TiAl(101) deposited on rutile-structured GeO2(110) by ML-r2SCAN+rVV10 with HSE06 band edges → n-type barrier height 0.48 eV
Tl(0001) deposited on B2O3(01−11) by ML-r2SCAN+rVV10 with HSE06 band edges → n-type barrier height 2.32 eV
Ni(001) deposited on SrO(110) by ML-r2SCAN+rVV10 with HSE06 band edges → n-type barrier height 1.73 eV
Os(0001) on Na2O(110) (antifluorite structure) by ML-r2SCAN+rVV10 with HSE06 band edges → n-type barrier height 0.80 eV